Estimates, from a fitted model

Each compound, then its ML-estimated Debye temperature [K]
Cu4AuEr, 269
ZrInRh2, 320
Ir3Tl2, 208
RhPd2Al, 328
Ir0.2Ru0.8, 497
CsNaMn2Ge2O4, 304